Machine-learning estimates, not calculations

1. interface between Fe(110) and Y-terminated YB$_{2}$(0001) (aluminium diboride structure): ML-r²SCAN+rVV10 (remark: this method has passed no lab check, and failed one on pairs that react) interfacial cleavage energy 3.24 J/m²
2. Au(111)/HfSi$_{2}$(010): ML-r²SCAN+rVV10 work of separation (WoS) 3.13 J/m²
3. Im-3m Mo(100) on P63/mmc Ti3Al(0001): ML-r²SCAN+rVV10 work of separation (WoS) 4.58 J/m²
4. YGe$_{3}$(010)/NbIr$_{3}$(111): ML-r²SCAN+rVV10 work of separation (WoS) 3.99 J/m²
5. Ir(100)/PtP$_{2}$(100): ML-r²SCAN+rVV10 (remark: this method failed a lab check: work of separation) work of separation (WoS) 3.89 J/m²
6. MoB(001)/GdInO$_{3}$(10-10): ML-r²SCAN+rVV10 (remark: this method failed a lab check: work of separation) work of separation (WoS) 1.68 J/m²
7. Hf(10-10)/Ca$_{4}$Sb$_{2}$O(001): ML-r²SCAN+rVV10 (remark: this method failed a lab check: work of separation) work of separation (WoS) 1.5 J/m²
8. LiGa(111)/MgB$_{4}$(100): ML-r²SCAN+rVV10 (remark: this method failed a lab check: work of separation) work of separation (WoS) 1.64 J/m²